{"compound": "amorphous 55B2O3·37.2TiO2·7.8ZrO2", "method": "ML-r2SCAN with HSE06's shift", "remark": "a learned potential made the glass; this method failed a lab check", "predicted Tauc bandgap Eg [eV]": 4.6}
{"compound": "amorphous 49.6Al2O3·21.4K2O·29.1WO3", "method": "ML-r2SCAN with HSE06's shift", "remark": "a learned potential made the glass; this method failed a lab check", "predicted Tauc bandgap Eg [eV]": 4.7}
{"compound": "amorphous In20Sn7S73", "method": "ML-r2SCAN with HSE06's shift", "remark": "a learned potential made the glass; this method failed a lab check", "predicted Tauc bandgap Eg [eV]": 1.6}
{"compound": "amorphous Ba66P34 oxide", "method": "ML-r2SCAN with HSE06's shift", "remark": "a learned potential made the glass; this method failed a lab check", "predicted Tauc bandgap Eg [eV]": 5.3}
{"compound": "amorphous 90.1SiO2·9.9Li2O", "method": "ML-r2SCAN with HSE06's shift", "remark": "a learned potential made the glass; this method failed a lab check", "predicted Tauc bandgap Eg [eV]": 7.3}
{"compound": "amorphous Hf46Ti26Al21Si7 oxide", "method": "ML-r2SCAN with HSE06's shift", "remark": "a learned potential made the glass; this method failed a lab check", "predicted Tauc bandgap Eg [eV]": 4.3}
{"compound": "amorphous 25La2O3·48.8HfO2·26.2SiO2", "method": "ML-r2SCAN with HSE06's shift", "remark": "a learned potential made the glass; this method failed a lab check", "predicted Tauc bandgap Eg [eV]": 5.7}
{"compound": "amorphous Ag19Ti9Te47Se25", "method": "ML-r2SCAN with HSE06's shift", "remark": "a learned potential made the glass; this method failed a lab check", "predicted Tauc bandgap Eg [eV]": 0.6}
{"compound": "amorphous In10Ge51Te21Se18", "method": "ML-r2SCAN with HSE06's shift", "remark": "a learned potential made the glass; this method failed a lab check", "predicted Tauc bandgap Eg [eV]": 0.4}
{"compound": "amorphous 78.1TiO2·10.7Na2O·7.7P2O5·3.6GeO2", "method": "ML-r2SCAN with HSE06's shift", "remark": "a learned potential made the glass; this method failed a lab check", "predicted Tauc bandgap Eg [eV]": 4.2}
{"compound": "amorphous Al0.87Ti0.13O1.158N0.272", "method": "ML-r2SCAN with HSE06's shift", "remark": "a learned potential made the glass; this method failed a lab check", "predicted Tauc bandgap Eg [eV]": 3.9}
{"compound": "amorphous 87Ta2O5·13Nb2O5", "method": "ML-r2SCAN with HSE06's shift", "remark": "a learned potential made the glass; this method failed a lab check", "predicted Tauc bandgap Eg [eV]": 4.5}
{"compound": "amorphous Al52Cr46Mo2 oxide", "method": "ML-r2SCAN with HSE06's shift", "remark": "a learned potential made the glass; this method failed a lab check", "predicted Tauc bandgap Eg [eV]": 3.8}
{"compound": "amorphous 71.8HfO2·19.2Sc2O3·9Al2O3", "method": "ML-r2SCAN with HSE06's shift", "remark": "a learned potential made the glass; this method failed a lab check", "predicted Tauc bandgap Eg [eV]": 5.5}
{"compound": "amorphous Si61B31Ni8 oxynitride with 18% N", "method": "ML-r2SCAN with HSE06's shift", "remark": "a learned potential made the glass; this method failed a lab check", "predicted Tauc bandgap Eg [eV]": 5.1}
{"compound": "amorphous 67.9SiO2·19Al2O3·13.1BaO", "method": "ML-r2SCAN with HSE06's shift", "remark": "a learned potential made the glass; this method failed a lab check", "predicted Tauc bandgap Eg [eV]": 6.5}